Estimates, from a fitted model

For each compound: ML-estimated band gap [eV]; ML-estimated coefficient of thermal conductivity [W/(m K)]; ML-estimated energy of formation [eV/atom]; ML-estimated shear modulus μ [GPa]; ML-estimated melting point [kelvin]
La4Hf3O12 (R-3), 5.18, 2.9, -3.88, 80, 2600
BrMn$_{6}$PS$_{5}$, 2.03, 1.7, -0.89, 27, 1400
trigonal Ga$_{2}$S$_{2}$Se$_{3}$Zn$_{2}$ (#164), 2.44, 3.2, -0.86, 24, 1300
Al$_{2}$CoO$_{2}$S$_{2}$, 2.41, 4.1, -2.01, 53, 1800
Rb$_{2}$Te$_{0.8}$Se$_{0.2}$I$_{6}$, 1.38, 0.41, -0.81, 6.2, 760
H$_{7}$LaPdSr$_{2}$, 1.59, 4.8, -0.64, 30, 1200
CaZnSi$_{0.99}$Ge$_{0.01}$H$_{2}$O$_{5}$, 5.51, 2.0, -2.37, 36, 1200
Li$_{0.9}$Mg$_{0.1}$NiO$_{2}$, 0.59, 6.8, -1.60, 51, 1400